Surrogate-model predictions

Calculations on Bi(i)^+1 in AlN (wurtzite) with ML-predicted HSE06 yield a long-range migration barrier of 1.41 eV.
With surrogate r2SCAN, we obtain for the Fe_Hf-V_Hf pair [-4] in HfO2 [Pca21] (polar orthorhombic) a diffusion barrier of 2.41 eV.
With surrogate HSE06, we obtain for interstitially diffusing Be in the +2 charge state in GaP (zinc-blende) a migration barrier of 0.8 eV.
Calculations on interstitial I diffusion in CdTe [F-43m] (zinc-blende, charge -1) with ML-HSE06 yield a migration barrier of 0.85 eV.
Calculations on interstitial Fe atoms, q = +1 in C [Fd-3m] (diamond-cubic) with surrogate r2SCAN yield an activation energy for migration of 1.29 eV.
Calculations on Mo_C–V_C pair carrying total charge +1 in 4H-SiC with surrogate r2SCAN yield a migration barrier of 5.42 eV.
With surrogate r2SCAN, we obtain for W_i in charge state +6 in bixbyite Sc2O3 an energy barrier for diffusion (excluding formation) of 2.51 eV.
With ML-r2SCAN, we obtain for the Ti_Zn-V_Zn pair with charge 0 in ZnTe (zinc-blende) a migration barrier of 1.38 eV.